# Learned estimates of DFT results for real and hypothetical materials (not simulated directly)

[ML-r²SCAN] cubic Y23C6 [Fm-3m, #225]: ΔHf = -0.2 eV/atom
[ML-r²SCAN] trigonal Al5SnCu4 [P-3m1, #164]: shear modulus G = 44 GPa
[ML-r2SCAN+rVV10 with HSE06 band edges] Pd (100) [Fm-3m] on a Gd3BiO3 (100) [C2/m] substrate (remark: this method failed a lab check; 4f levels left out): electron Schottky barrier = 1.1 eV
[ML-r2SCAN+rVV10] monoclinic Sc2MgS4 [P2/m, #10], neutral Va_S, μ_S at the S-rich limit: formation enthalpy = 4.1 eV
[ML-r²SCAN] rhombohedral PtIrRhCo3 [R3, #146]: ΔHf = 0.0 eV/atom
[ML-r²SCAN] Nb56B23P21 glass (remark: a learned potential made the glass): mass density ρm = 7.0 g/cm³
[ML-r2SCAN with HSE06 band edges] monoclinic Ag4Rb2S3 [C2/m, #12], Sr_Ag (remark: further charges may be stable): transition level ε(0/+) measured from the VBM = 0.9 eV
[ML-GGA-PBEsol] tetragonal Cu2Pu2Si2GeC8 [P4/mmm, #123]: room-temperature resistivity = 86 micro-ohm cm
[ML-HSE] hexagonal Sn3BiEr3SrO13 [P6_3, #173] (remark: 4f levels left out): predicted Eg = 4.4 eV
[ML-r2SCAN+rVV10] NaScTe2 [P-3m1], (10-11) surface: valence band maximum below the vacuum level = 4.7 eV
[ML-HSE] orthorhombic Zn2NCl [Pnma, #62]: ΔHf = -0.6 eV/atom
[ML-r²SCAN] (112)-oriented tetragonal VCu2NaS4 surface [I-4m2, #119]: valence band maximum below the vacuum level = 5.2 eV
[ML-HSE] orthorhombic NiAgPPt3 [Imm2, #44]: predicted Eg = 0.0 eV
[an ML model of a dielectric-dependent hybrid with spin–orbit coupling] NaSbO3/KTa0.5Nb0.5O3 on NaTa0.75Sb0.25O3(001) (remark: this method failed a lab check): hole barrier from NaSbO3 into KTa0.5Nb0.5O3 = -0.7 eV
[ML-r²SCAN] triclinic SAlF6 [P-1, #2]: B0 = 22 GPa
[ML-r²SCAN] a-HfO2 covered by MgTa, with 2 O/nm² at the interface (remark: a learned potential made the glass; this method failed a lab check): effective work function = 3.4 eV
[ML-HSE] Si0.79Sc0.15Y0.06O1.01N0.59 glass (remark: a learned potential made the glass): predicted gap with tail states = 4.3 eV
[ML-HSE06 with spin–orbit coupling] Al0.5625Ga0.4375As0.625P0.375/In0.1875Al0.1875Ga0.625As on Si0.75Ge0.25(001) (remark: this method failed a lab check): hole barrier from Al0.5625Ga0.4375As0.625P0.375 into In0.1875Al0.1875Ga0.625As = -0.5 eV
[ML-HSE] (001)-oriented tetragonal Tl3PS4 surface [P-42_1c, #114], from the bulk band edges: valence band maximum below the vacuum level = 5.3 eV
[ML-r2SCAN+rVV10] monoclinic C13H17Br3O [Cc, #9]: electron effective mass m* = 6 m₀
[ML-r2SCAN+rVV10 with HSE06 band edges] YScO3 (001) [Pnma]/YOF (01-12) [R-3m] heterojunction, fit 2: hole barrier from YScO3 into YOF = 0.9 eV
[ML-r²SCAN] GaAsO4 [I41md]: clamped-ion permittivity ε∞ computed with the r2SCAN functional = 4.3
[ML-HSE] cubic BeCd3Te4 [P-43m, #215], Va_Cd (remark: further charges may be stable): transition level ε(-/0) measured from the VBM = 0.5 eV
[ML-r²SCAN] monoclinic BiDyBa2O6 [C2/m, #12]: electron effective mass m* = 0.5 m₀
[ML-r²SCAN] (100)-oriented monoclinic W2SrO7 surface [P2_1/c, #14], from the bulk band edges: valence band maximum below the vacuum level = 7.8 eV
[ML-r2SCAN0] Li5GaO4 [Pbca] (remark: without LO-TO splitting): top zone-centre optical mode = 769 cm^-1
[ML-r2SCAN with HSE06's shift] Hf42Te41Se17 glass (remark: a learned potential made the glass; this method failed a lab check): predicted band gap energy by the Tauc method = 1.9 eV
[ML-r2SCAN+rVV10] (11-20)-oriented rhombohedral Ca2AsP3H8O16 surface [R3m, #160]: valence band maximum below the vacuum level = 7.1 eV
[ML-r2SCAN+rVV10] orthorhombic BaGeO2 [Pmmn, #59]: hole effective mass = 1.0 m₀
[ML-r2SCAN+rVV10] YF3 (010) with a Hf (0001) overlayer (remark: this method failed a lab check): work of separation (WoS) = 0.9 J/m^2
[ML-r²SCAN] Ag [P63/mmc], dilute Ni solute: enthalpy of solution from the pure element = 0.9 eV
[ML-r²SCAN] tetragonal GaZn2Rh2 [P4/mbm, #127]: intraband plasma frequency = 4.8 eV